Surrogate-model predictions

compound & symmetry & system & method & remark & result \\
\hline
Si2N2O & Cmc21 & Y on the Si sublattice next to O on the N sublattice & ML-estimated HSE06 & shallow levels aren't counted & 0/-2 level, VBM-referenced 5.44 eV \\
rhombohedral LaAlO3 & R-3c & Ga on La's site next to a vacancy of La & ML-estimated HSE06 & shallow levels aren't counted & transition level above valence band (-3/-5) 5.05 eV \\
zinc-blende CdTe & - & Sc_Cd-V_Cd pair [-1] & ML-estimated HSE06 & - & activation energy for migration 1.25 eV \\
MgO & Fm-3m & B on Mg's site next to Ca on Mg's site & ML-HSE06 & shallow levels aren't counted & +1/0 thermodynamic level (from VBM) 5.78 eV \\
sapphire (Al2O3) & - & interstitial K adjacent to an extra Ni atom between lattice sites & surrogate HSE06 & - & binding energy for K_i(+1) + Ni_i(0) → K_i–Ni_i(+1) 0.26 eV \\
bulk 2H-WSe2 & - & one Ca atom in place of a host W atom as a nearest neighbour of H at an interstitial site & ML-HSE06 & - & binding energy with pair and constituents neutral 1.82 eV \\
InP & - & Ti in interstitial configuration, q = 0, zinc-blende & ML-estimated r2SCAN & - & migration barrier 1.14 eV \\
bixbyite Sc2O3 & - & interstitially diffusing Br carrying total charge +3 & surrogate r2SCAN & - & migration energy 1.86 eV \\
4H-SiC & - & Ti at a Si site paired with a C_i interstitial & ML-estimated HSE06 & - & fixed-charge binding energy for Ti_Si(0) + C_i(+2) → Ti_Si–C_i(+2) 0.91 eV \\
AlN & P63mc & mobile interstitial Si in charge state +2, wurtzite & ML-estimated r2SCAN & - & hopping barrier for long-range diffusion 1.35 eV \\
alpha-quartz SiO2 & P3221 & nearest-neighbor pair of Hf at a Si site and B replacing a Si atom & ML-predicted HSE06 & shallow levels aren't counted & transition level for 0/-1 relative to the VBM 2.1 eV \\
β-Si3N4 & - & nearest-neighbor pair of a hydrogen atom at an interstitial site and calcium at a silicon site & ML-predicted HSE06 & shallow levels aren't counted & +1/0 ionization level above the VBM 0.65 eV \\
anatase TiO2 & - & Be in place of one Ti atom paired with Y replacing a Ti atom & ML-estimated HSE06 & - & binding energy in the neutral charge state 1.13 eV \\
rutile SnO2 & - & Hf on the Sn sublattice paired with the P-on-O substitution at nearest-neighbour distance & ML-estimated HSE06 & - & binding energy with the Fermi level at the valence band's top 0.26 eV \\
wurtzite ZnO & - & C_O-S_O complex & ML-predicted HSE06 & - & fixed-charge binding energy (q = -1) 0.24 eV \\
zinc-blende BAs & - & H on interstitial sites in charge state -1 & surrogate HSE06 & - & migration barrier 0.98 eV \\
monoclinic HfO2 & - & single Sr atom replacing Hf and Ba on the Hf sublattice side by side & ML-HSE06 & - & complex binding energy with E_F at the conduction band's bottom -0.38 eV \\
monoclinic ZrO2 & - & Be_Zr-Mn_i complex & ML-estimated HSE06 & - & association energy for Be_Zr(0) + Mn_i(+4) → Be_Zr–Mn_i(+4) 1.82 eV \\
β-Ga2O3 & - & interstitial F next to interstitial N & surrogate HSE06 & - & pair binding energy for a Fermi level at mid-gap 1.07 eV \\
TiSi2 & Fddd & vacancy-mediated oxygen diffusion, C54, on Ti's site, paired with a vacancy of Ti & surrogate r2SCAN & - & migration barrier 3.99 eV \\
LiTaO3 & R3c & Sr on interstitial sites in charge state +2, rhombohedral & ML-r2SCAN & - & migration energy 2.05 eV \\
Cu2O & Pn-3m & interstitial platinum diffusion, cuprite, charge 0 & ML-HSE06 & - & energy barrier for diffusion (excluding formation) 0.8 eV \\
zinc-blende GaP & F-43m & As_P-O_P pair & ML-predicted HSE06 & - & binding energy (Fermi level at mid-gap) 0.15 eV \\
cubic diamond (C) & - & P_C-Be_i complex & surrogate HSE06 & - & stabilization energy of the pair in P_C(+1) + Be_i(+1) → P_C–Be_i(+2) -1.29 eV \\